tetragonal CsClO$_4$ (111) [No. 129], from the bulk band edges by ML-DFT (r2SCAN) => ionization potential (IP) 7.43 eV
orthorhombic SbS(AsS$_4$) [No. 19], (100)-oriented surface, from the bulk band edges by ML-hybrid DFT (HSE06) => ionization potential (IP) 6.45 eV
monoclinic Na$_2$SnTe$_4$ (210) [No. 14], from the bulk band edges by ML-hybrid DFT (HSE06) => ionization potential (IP) 5.25 eV
Ba7Zr2Sc3Pa3Se23 [Cmcm], (010) surface, from the bulk band edges by ML-r2SCAN+rVV10 => ionization potential (IP) 5.05 eV
monoclinic Ni$_2$P$_2$O$_7$ (110) [No. 12], from the bulk band edges by ML-hybrid DFT (HSE06) => ionization potential (IP) 8.53 eV
monoclinic Na$_5$AlO$_4$ (10-1) [No. 11], from the bulk band edges by ML-hybrid DFT (HSE06) => ionization potential (IP) 4.45 eV
K3MoF7 [Cm], (22-1) surface, from the bulk band edges by ML-hybrid DFT (HSE06) => ionization potential (IP) 5.98 eV
triclinic Na$_4$BaO$_4$ (110) [No. 2], from the bulk band edges by ML-r2SCAN+U => ionization potential (IP) 2.95 eV
monoclinic SrMgMo$_2$O$_8$ (010) [No. 12], from the bulk band edges by ML-DFT (r2SCAN) => ionization potential (IP) 8.39 eV
rhombohedral ZnHfN$_2$ (01-15) [No. 166], from the bulk band edges by ML-hybrid DFT (HSE06) => ionization potential (IP) 4.92 eV
NaFeVS3 [P21/m], (100) surface, from the bulk band edges by ML-r2SCAN+rVV10 => ionization potential (IP) 3.24 eV
orthorhombic Cs$_2$RbGd$_3$Cd$_3$Te$_9$ (111) [No. 64], from the bulk band edges by ML-hybrid DFT (HSE06) => ionization potential (IP) 4.60 eV
Sc2WO6 [P42/mnm], (101) surface, from the bulk band edges by ML-hybrid DFT (HSE06) => ionization potential (IP) 7.72 eV
SiB4O8 [Pmn21], (010) surface, from the bulk band edges by ML-DFT (r2SCAN) => ionization potential (IP) 8.70 eV
orthorhombic SrZnF$_4$ (110) [No. 36], from the bulk band edges by ML-DFT (r2SCAN) => ionization potential (IP) 7.20 eV
monoclinic SrTh(PO$_4$)$_2$ (11-1) [No. 5], from the bulk band edges by ML-hybrid DFT (HSE06) => ionization potential (IP) 8.55 eV
stillwellite-(Ce) (CeSiBO$_5$), (10-12)-oriented surface, from the bulk band edges by ML-r2SCAN+U => ionization potential (IP) 5.54 eV
monoclinic NiHf$_{11}$O$_{24}$ (011) [No. 3], from the bulk band edges by ML-DFT (r2SCAN) => ionization potential (IP) 6.88 eV
monoclinic SrBi$_2$MoO$_6$ (10-1) [No. 14], from the bulk band edges by ML-hybrid DFT (HSE06) => ionization potential (IP) 4.20 eV
Ag24AsP7Se32 [Cm], (110) surface, from the bulk band edges by ML-r2SCAN+rVV10 => ionization potential (IP) 5.39 eV
orthorhombic BaFe$_2$S$_4$ (011) [No. 66], from the bulk band edges by ML-hybrid DFT (HSE06) => ionization potential (IP) 6.66 eV
monoclinic H$_{20}$C$_{29}$N$_{21}$ClO$_7$ (010) [No. 12], from the bulk band edges by ML-DFT (r2SCAN) => ionization potential (IP) 6.46 eV
cubic Ba$_2$ZrSiO$_6$ (100) [No. 225], from the bulk band edges by ML-hybrid DFT (HSE06) => ionization potential (IP) 5.10 eV
Sr2TiAl8O10 [Pbca], (010) surface, from the bulk band edges by ML-DFT (r2SCAN) => ionization potential (IP) 3.54 eV
CuAu2S12O40 [P63/mmc], (11-20) surface, from the bulk band edges by ML-DFT (r2SCAN) => ionization potential (IP) 8.69 eV
trigonal Li$_3$LaSb$_2$ (10-11) [No. 164], from the bulk band edges by ML-r2SCAN+rVV10 => ionization potential (IP) 3.35 eV
orthorhombic Sr$_2$CdSb$_2$ (100) [No. 36], from the bulk band edges by ML-r2SCAN+rVV10 => ionization potential (IP) 3.91 eV
hexagonal K$_6$MnO$_4$ (10-10) [No. 186], from the bulk band edges by ML-hybrid DFT (HSE06) => ionization potential (IP) 1.91 eV
C8H11N3O4Zn [P-1], (010) surface, from the bulk band edges by ML-DFT (r2SCAN) => ionization potential (IP) 6.21 eV
triclinic Sr$_4$GaNbO$_8$ (001) [No. 2], from the bulk band edges by ML-DFT (r2SCAN) => ionization potential (IP) 4.36 eV
YInO3 [Pnma], (001) surface, from the bulk band edges by ML-r2SCAN+U => ionization potential (IP) 5.88 eV
monoclinic PN$_2$In (001) [No. 15], from the bulk band edges by ML-DFT (r2SCAN) => ionization potential (IP) 5.14 eV